# Approximate values from a learned model

Si (100)/ZrMo2 interface, with W segregation
functional: ML-r2SCAN with HSE06 band edges
remark: this method failed a lab check
n-SBH: 0.3 eV

Ti5ZnGe8 in P-6m2
functional: ML-r2SCAN meta-GGA
room-temperature resistivity: 60 μΩ cm

LiAlSe2 in I-42d, (110) surface
functional: ML-RPBE
E_ad of H using RPBE: 1.1 eV

BrLaO3Ti in C2/m, no. 12
functional: ML-r2SCAN meta-GGA
clamped-ion dielectric permittivity ε(∞): 4.5

CdS (0001)/MoRh3 interface
functional: ML-r2SCAN with HSE06 band edges
remark: this method failed a lab check
n-SBH: 0.1 eV

Ru3W on amorphous HfSiO4
functional: ML-r2SCAN meta-GGA
remark: a learned potential made the glass
work of separation W_sep without relaxation: 1.2 J/m²

O3SrTi in Pnma, no. 62, O monovacancy, growth conditions most conducive to defect formation
functional: ML-r2SCAN with HSE06 band edges
remark: further charges may be stable
defect formation energy E^f for a mid-gap Fermi level: -2.7 eV

amorphous Cr30Zr25W24La21 oxide
functional: ML-r2SCAN with HSE06's shift
remark: a learned potential made the glass; this method failed a lab check
predicted Tauc bandgap E_g: 4.1 eV

BeInNi2(1 1 0) surface in Fm-3m, no. 225
functional: ML-RPBE
E_ad of O using RPBE: -0.5 eV

GeNi3 in Pm-3m, no. 221
functional: ML-r2SCAN, from the Fermi surface
mean intraband plasma frequency: 1.8 eV

GaHSSi(2 0 1) surface in Pnma, no. 62
functional: ML-r2SCAN meta-GGA
surface energy: 0.5 J/m²

H2O(1 1 0) surface in I4_1/amd, no. 141, from the bulk band edges
functional: ML-r2SCAN meta-GGA
ionization potential (IP): 7.7 eV

PN in Cmc21
functional: ML-r2SCAN meta-GGA
bulk elastic modulus: 61 GPa

O6SrW2(0 1 0) surface in Pmn2_1, no. 31
functional: ML-r2SCAN meta-GGA
vacuum work function: 3.4 eV

Nb4O15Sr5 in P-3m1, no. 164, neutral Sr monovacancy, Sr-rich limit
functional: ML-r2SCAN meta-GGA
ΔE_f: 9.2 eV

N8Ti7W in Fm-3m, no. 225
functional: ML-r2SCAN meta-GGA
bulk elastic modulus: 314 GPa

monolayer WS2/a-Ca0.7Tb0.3O1.15 interface
functional: ML-r2SCAN with hybrid band edges
remark: a learned potential made the glass; this method failed a lab check; 4f levels left out
electron injection barrier: 2.9 eV

GaSc5Zr7 in P-1, no. 2
functional: ML-r2SCAN meta-GGA
unscreened plasma frequency: 1.8 eV

Mn4NbZr in C2/m, no. 12
functional: ML-r2SCAN meta-GGA
predicted VBM–CBM gap: 0.0 eV

CdS (10-10)/AuCu interface
functional: ML-r2SCAN with HSE06 band edges
remark: this method failed a lab check
n-SBH: 0.5 eV

Bi3GaTe6(1 1 0) surface in Cmc2_1, no. 36
functional: ML-r2SCAN meta-GGA
ionization potential (IP): 5.1 eV

Cd (0001) in contact with Ta2C (01−11) (anti-CdI2 type)
functional: ML-r2SCAN+rVV10
remark: this method failed a lab check
work of separation: 2.0 J/m²

MgPt6V in P4/mmm, no. 123
functional: ML-r2SCAN meta-GGA
E_form: -0.6 eV per atom

As8Bi2Ni8Sc5Zr in Cmm2, no. 35
functional: ML-r2SCAN meta-GGA
unscreened plasma frequency: 2.1 eV

NaO6Sb2Ta in Pa-3, no. 205
functional: ML-r2SCAN+U
shear modulus of elasticity: 40 GPa

Sc3Si in P42/n, (102) surface
functional: ML-r2SCAN meta-GGA
vacuum work function: 3.3 eV

Li3SbO4 in Pmn21, neutral O vacancy, O-rich
functional: ML-r2SCAN meta-GGA
ΔE_f: 3.0 eV

O5SiTe in C2, no. 5, neutral O monovacancy, O-rich limit
functional: ML-r2SCAN meta-GGA
ΔE_f: 2.0 eV

Ba3P6Sn4(0 0 1) surface in P2_1/m, no. 11
functional: ML-RPBE
E_ad of N using RPBE: 0.6 eV

gallium in copper at 500 K
functional: ML-r2SCAN meta-GGA
segregation free energy at grain boundaries (ΔF_seg): -0.2 eV

CMoV in P3m1, no. 156
functional: ML-r2SCAN meta-GGA
shear modulus of elasticity: 145 GPa

BiCr2KO8 in P-3m1, no. 164
functional: ML-r2SCAN meta-GGA
hole effective mass: 2.9 m₀